1. Ga2GeO4(OH)2 [#15]: ML-r²SCAN valence-band separation Ev1 − Ev2 0.009 eV
2. tin hydride (SnH) [#164]: ML-r²SCAN+rVV10 valence-band separation Ev1 − Ev2 0.407 eV
3. potassium molybdenum oxide (K3MoO5) [#87]: ML-r²SCAN+rVV10 valence-band separation Ev1 − Ev2 0.011 eV
4. magnesium zinc arsenide (Mg2ZnAs2) [#72]: ML-r²SCAN+rVV10 valence-band separation Ev1 − Ev2 0.075 eV
5. Dy3SbO3 [#12]: ML-r²SCAN valence-band separation Ev1 − Ev2 0.105 eV
6. lithium zinc iodide (Li2ZnI4) [#62]: ML-r²SCAN+rVV10 valence-band separation Ev1 − Ev2 0.001 eV
7. Ag2CaTiS4 [I-4]: ML-r²SCAN valence-band separation Ev1 − Ev2 0.268 eV
8. CaAl2As2 [P21/c]: ML-r²SCAN+rVV10 valence-band separation Ev1 − Ev2 0.064 eV
9. K4Br3Cl [P-1]: ML-r²SCAN+rVV10 valence-band separation Ev1 − Ev2 0.003 eV
10. copper niobium oxide (CuNb2O6) [#194]: ML-r²SCAN valence-band separation Ev1 − Ev2 0.002 eV
11. ordered Zn0.5Mg0.5PtO3 [#65]: ML-r²SCAN+U valence-band separation Ev1 − Ev2 0.547 eV
12. Sr8P5Cl [#82]: ML-r²SCAN+rVV10 valence-band separation Ev1 − Ev2 0.001 eV
13. Cs4PbP2Te8 [#25]: ML-r²SCAN+rVV10 valence-band separation Ev1 − Ev2 0.065 eV
14. Rb15Ga2B3As10 [C2/c]: ML-r²SCAN+rVV10 valence-band separation Ev1 − Ev2 0.001 eV
15. ordered In0.5GaAl0.5O3 [#51]: ML-r²SCAN valence-band separation Ev1 − Ev2 0.004 eV
16. Ba3YSF7 [#9]: ML-r²SCAN valence-band separation Ev1 − Ev2 0.002 eV